Output of a DFT surrogate for known or invented materials (not first-principles results):

NaTlBeF4 (P21/m) / ML-r²SCAN+rVV10 / electron effective mass m*: 0.90 m0